MnCuAu2 in I4/mmm by ML-DFT (r2SCAN) → Drude plasma energy ħΩ_p 6.47 eV
hexagonal RhCuPd2Ba4 in P-6m2 by ML-r²SCAN+rVV10 → Drude plasma energy ħΩ_p 1.88 eV
tetragonal Ca2Ge4Pd4Ru in P4/m by ML-DFT (r2SCAN) → Drude plasma energy ħΩ_p 3.56 eV
trigonal Zn2Y3Li in P-3m1 by ML-DFT (r2SCAN) → Drude plasma energy ħΩ_p 2.81 eV
Sc9TaAlMoAu3C4 in P-3m1 by ML-DFT (r2SCAN) → Drude plasma energy ħΩ_p 2.58 eV
orthorhombic Ir5Sc6Ge in Immm by ML-DFT (r2SCAN) → Drude plasma energy ħΩ_p 3.50 eV
Y8Fe12B13C7 in R-3m by ML-DFT (r2SCAN) → Drude plasma energy ħΩ_p 1.28 eV
hexagonal Mn6TbGe6 in P6/mmm by ML-DFT (r2SCAN) → Drude plasma energy ħΩ_p 2.02 eV